Estimated by a model fitted to DFT

Task: estimate the surrogate r²SCAN+rVV10 result for CdCl<sub>2</sub>(0001) on tetragonal PbTiO<sub>3</sub>(100).
Answer: W<sub>sep</sub> 0.31 J/m²

Q: What does surrogate r²SCAN+rVV10 give for Si(100) on Ba<sub>3</sub>As<sub>2</sub>O<sub>8</sub>(01-12)?
A: The W<sub>sep</sub> is 1.12 J/m².

Q: What does surrogate r²SCAN+rVV10 give for AlAs(110) on MgAl<sub>2</sub>Se<sub>4</sub>(0001)?
A: The W<sub>sep</sub> is 0.18 J/m².

Task: estimate the surrogate r²SCAN+rVV10 result for TaIr<sub>3</sub>(111) on Si<sub>2</sub>N<sub>2</sub>O(100) (remark: this method failed a lab check: work of separation).
Answer: W<sub>sep</sub> 3.25 J/m²

Task: estimate the surrogate r²SCAN+rVV10 result for Cu(111) on YB2(10−11) (aluminium diboride structure) (remark: this method has passed no lab check, and failed one on pairs that react).
Answer: W<sub>sep</sub> 2.78 J/m²

Task: estimate the surrogate r²SCAN+rVV10 result for Ba<sub>2</sub>ZnAs<sub>2</sub>(110) on TeO<sub>2</sub>(110).
Answer: W<sub>sep</sub> 1.45 J/m²

Task: estimate the surrogate r²SCAN+rVV10 result for Ta<sub>2</sub>Si(112) on V<sub>6</sub>C<sub>5</sub>(0001).
Answer: W<sub>sep</sub> 5.35 J/m²

Task: estimate the surrogate r²SCAN+rVV10 result for Cr<sub>2</sub>AlC(0001) on HfSe<sub>2</sub>(0001) (remark: this method failed a lab check: work of separation).
Answer: W<sub>sep</sub> 1.56 J/m²

Task: estimate the surrogate r²SCAN+rVV10 result for V(110) on Mo<sub>2</sub>C(101) (ζ-Fe2N structure) (remark: this method has passed no lab check, and failed one on pairs that react).
Answer: W<sub>sep</sub> 5.13 J/m²

Task: estimate the surrogate r²SCAN+rVV10 result for CuAl(10-1) on Cr<sub>2</sub>AlC(0001).
Answer: W<sub>sep</sub> 3.96 J/m²

Q: What does surrogate r²SCAN+rVV10 give for W<sub>5</sub>Si<sub>3</sub>(101) on NbPd<sub>3</sub>(112)?
A: The W<sub>sep</sub> is 4.23 J/m².

Task: estimate the surrogate r²SCAN+rVV10 result for P-3m1 Ti2O(0001) on P6/mmm HfB2(10-11).
Answer: W<sub>sep</sub> 4.56 J/m²

Task: estimate the surrogate r²SCAN+rVV10 result for BiOF(001) on t-ZrO<sub>2</sub>(001).
Answer: W<sub>sep</sub> 1.04 J/m²

Task: estimate the surrogate r²SCAN+rVV10 result for Hf<sub>5</sub>Ge<sub>3</sub>(10-10) on Bi<sub>2</sub>SiO<sub>5</sub>(110) (remark: this method failed a lab check: work of separation).
Answer: W<sub>sep</sub> 3.36 J/m²

Q: What does surrogate r²SCAN+rVV10 give for BaNbO<sub>3</sub>(100) on rhombohedral CuAlO<sub>2</sub>(01-12) (remark: this method failed a lab check: work of separation)?
A: The W<sub>sep</sub> is 1.6 J/m².

Task: estimate the surrogate r²SCAN+rVV10 result for Fm-3m Al(100) on P4/mbm Hf3Ge2(100).
Answer: W<sub>sep</sub> 2.91 J/m²